{"compound": "ZnSiAs2 (110) contacted by ZrGe2 (021)", "method": "ML-r2SCAN+rVV10 with HSE06 band edges", "remark": "this method failed a lab check", "electron barrier [eV]": 0.9}